Machine-learning estimates, not calculations

Task: estimate the ML-predicted HSE result for a complex of zirconium-site indium and zirconium-site germanium (In_Zr–Ge_Zr) in monoclinic zirconium(IV) oxide (P2₁/c, No. 14) (remark: shallow levels aren't counted).
Answer: transition level ε(+2/+1) measured from the VBM 0.26 eV

Q: What does ML-estimated HSE give for a complex of substitutional fluorine and substitutional aluminum (F_C–Al_C) in cubic diamond (carbon)?
A: The binding energy (E_F at the CBM, positive if bound) is 2.92 eV.

Task: estimate the surrogate HSE result for a complex of the oxygen vacancy and gallium-site scandium (V_O–Sc_Ga) in beta-gallium sesquioxide.
Answer: binding energy (Sc_Ga⁰ + V_O⁺² -> (Sc_Ga-V_O)⁺², positive if bound) -0.09 eV

Task: estimate the ML-predicted HSE result for a complex of an oxygen interstitial defect and nitrogen-site silicon (Oᵢ–Si_N) in wurtzite aluminium nitride.
Answer: binding energy (Si_N⁺¹ + Oᵢ⁰ -> (Si_N-Oᵢ)⁺¹, positive if bound) 2.54 eV

Task: estimate the ML-HSE result for Cd on Ga's site next to interstitial Ni in zinc-blende GaP (F-43m).
Answer: binding energy (Cd_Ga⁻¹ + Niᵢ⁺¹ -> (Cd_Ga-Niᵢ)⁰, positive if bound) 0.61 eV

Task: estimate the ML-HSE result for a complex of hafnium-site tin and hafnium-site lithium (Sn_Hf–Li_Hf) in monoclinic hafnium(IV) oxide (remark: shallow levels aren't counted).
Answer: transition level ε(0/-1) measured from the VBM 1.1 eV

Task: estimate the ML-HSE result for a complex of a germanium vacancy and substitutional lanthanum (V_Ge–La_Ge) in diamond-cubic germanium.
Answer: binding energy (E_F at the VBM, positive if bound) 2.82 eV

Q: What does surrogate HSE give for a complex of the boron vacancy and boron-site magnesium (V_B–Mg_B) in h-boron nitride (P6₃/mmc, No. 194) (remark: shallow levels aren't counted)?
A: The transition level ε(+1/0) measured from the VBM is 1.07 eV.

Q: What does ML-predicted HSE give for a complex of a vanadium interstitial defect and silicon-site calcium in zinc-blende Si₀.₅Ge₀.₅ (F4̄3m, No. 216) (ordered alloy structure)?
A: The binding energy (neutral pair from neutral constituents, positive if bound) is 1.96 eV.

Q: What does surrogate HSE give for F migration by the vacancy mechanism in CdTe (F-43m) (zinc-blende, on Te's site, paired with a vacancy of Te, charge +3)?
A: The migration barrier is 1.14 eV.

Q: What does ML-HSE give for Be on Al's site next to interstitial Cr in α-Al2O3 (R-3c)?
A: The binding energy (Be_Al⁻¹ + Crᵢ⁺¹ -> (Be_Al-Crᵢ)⁰, positive if bound) is 1.09 eV.

Task: estimate the ML-HSE result for a complex of a vanadium interstitial defect and titanium-site silver in rutile titanium(IV) oxide (P4₂/mnm, No. 136) (remark: shallow levels aren't counted).
Answer: transition level ε(+4/+3) measured from the VBM 0.12 eV

Q: What does surrogate HSE give for a complex of a manganese interstitial defect and the zinc vacancy (Mnᵢ–V_Zn) in wurtzite zinc monoxide?
A: The binding energy (V_Zn⁻¹ + Mnᵢ⁺² -> (V_Zn-Mnᵢ)⁺¹, positive if bound) is 4.57 eV.

Q: What does ML-estimated HSE give for a complex of silicon-site scandium and silicon-site fluorine (Sc_Si–F_Si) in 4H-carborundum (P6₃mc, No. 186)?
A: The binding energy (neutral pair from neutral constituents, positive if bound) is 2.86 eV.

Task: estimate the ML-predicted HSE result for a complex of a hydrogen interstitial defect and gallium-site silver (Hᵢ–Ag_Ga) in indium gallium zinc oxide (InGaZnO₄) (P2/m, No. 10) (ordered alloy structure).
Answer: binding energy (E_F at the VBM, positive if bound) 0.03 eV

Q: What does ML-HSE give for a complex of hafnium-site lanthanum and oxygen-site arsenic (La_Hf–As_O) in ordered Hf₀.₅Zr₀.₅O₂ (Pc, No. 7) (ordered alloy structure) (remark: shallow levels aren't counted)?
A: The transition level ε(+6/+4) measured from the VBM is 1.25 eV.